P21/c Ba2TiO4(001) on P-3m1 CaMg2As2(0001)
functional: ML-r2SCAN+rVV10 with HSE06 band edges
valence band discontinuity ΔE_v (positive if higher in Ba₂TiO₄): -3.27 eV

Ibam SiS2(010) on Fm-3m LaN(100)
functional: ML-r2SCAN+rVV10 with HSE06 band edges
valence band discontinuity ΔE_v (positive if higher in SiS₂): -2.92 eV

P3̄m1 Ag₂BaS₂(0001)/F4̄3m beryllium telluride (110) heterojunction
functional: ML-r2SCAN+rVV10 with HSE06 band edges
valence band discontinuity ΔE_v (positive if higher in Ag₂BaS₂): -0.10 eV

Fd3̄m lanthanum hafnate (110)/P1̄ HZO(001) [baddeleyite (001)] heterojunction
functional: ML-r2SCAN+rVV10 with HSE06 band edges
valence band discontinuity ΔE_v (positive if higher in La₂Hf₂O₇): 0.27 eV

Fm3̄m rubidium chloride (100)/Pnma SrCaSn(001) heterojunction, coincidence cell 2
functional: ML-r2SCAN+rVV10 with HSE06 band edges
valence band discontinuity ΔE_v (positive if higher in RbCl): -5.73 eV

F4̄3m lithium zinc phosphide (110)/Pmc2₁ AlGaN₂(100) [wurtzite (11-20)] heterojunction
functional: ML-r2SCAN+rVV10 with HSE06 band edges
valence band discontinuity ΔE_v (positive if higher in LiZnP): 1.80 eV

Fm3̄m sodium oxide (111)/Fm3̄m silver bromide (100) heterojunction
functional: ML-r2SCAN+rVV10 with HSE06 band edges
valence band discontinuity ΔE_v (positive if higher in Na₂O): 0.45 eV

Fm3̄m rubidium hydride (100)/Fm3̄m strontium sulfide (100) heterojunction, coincidence cell 2
functional: ML-r2SCAN+rVV10 with HSE06 band edges
valence band discontinuity ΔE_v (positive if higher in RbH): -0.30 eV

Fd3̄m zinc thioaluminate (100)/F4̄3m indium phosphide (110) heterojunction, coincidence cell 2
functional: ML-r2SCAN+rVV10 with HSE06 band edges
valence band discontinuity ΔE_v (positive if higher in ZnAl₂S₄): -1.38 eV

R3̄m silver indium oxide (011̄2)/P6₃/mmc molybdenum diselenide (0001) heterojunction
functional: ML-r2SCAN+rVV10 with HSE06 band edges
valence band discontinuity ΔE_v (positive if higher in AgInO₂): -0.58 eV

Fm3̄m barium selenide (100)/Pmc2₁ AlGaN₂(100) [wurtzite (11-20)] heterojunction
functional: ML-r2SCAN+rVV10 with HSE06 band edges
valence band discontinuity ΔE_v (positive if higher in BaSe): 0.74 eV

I4₁/amd zirconium silicate (100)/P4̄m2 Ga₂AsP(001) [zincblende (100)] heterojunction
functional: ML-r2SCAN+rVV10 with HSE06 band edges
valence band discontinuity ΔE_v (positive if higher in ZrSiO₄): -4.50 eV

P63mc AlN(10-10) on Imma NiFe2O4(011) [spinel (111)]
functional: ML-r2SCAN+rVV10 with HSE06 band edges
valence band discontinuity ΔE_v (positive if higher in AlN): -0.45 eV

F4̄3m indium phosphide (110)/Pm3̄m potassium auride oxide (110) heterojunction
functional: ML-r2SCAN+rVV10 with HSE06 band edges
valence band discontinuity ΔE_v (positive if higher in InP): -0.82 eV

Pm3̄m barium stannate (100)/I4̄3m lithium orthoniobate (100) heterojunction
functional: ML-r2SCAN+rVV10 with HSE06 band edges
valence band discontinuity ΔE_v (positive if higher in BaSnO₃): 0.37 eV

Fm3̄m xenon(100)/P4̄m2 Si₃Ge(112) [diamond structure (110)] heterojunction
functional: ML-r2SCAN+rVV10 with HSE06 band edges
valence band discontinuity ΔE_v (positive if higher in Xe): -3.07 eV